Rough figures, taken from calculations and perturbed at random

- sapphire (Al₂O₃), carbon–fluorine defect pair (C_Al–F_O): approximate HSE06 (remark: C_Al–F_O can rearrange into a lower defect) E_bind (C_Al⁺ + F_O⁺ ⇌ (C_Al-F_O)²⁺, positive if bound) 0.27 eV
- monoclinic HfO₂, nitrogen–copper defect pair (N_O–Cuᵢ): approximate HSE06 (remark: the host may rearrange around N_O–Cu_i(-2)) transition level (0/2-) above Ev 5.07 eV
- baddeleyite (ZrO₂), lanthanum–strontium defect pair (La_Zr–Sr_Zr): approximate HSE06 (remark: the host may rearrange around La_Zr–Sr_Zr(-1)) transition level (-/3-) above Ev 1.38 eV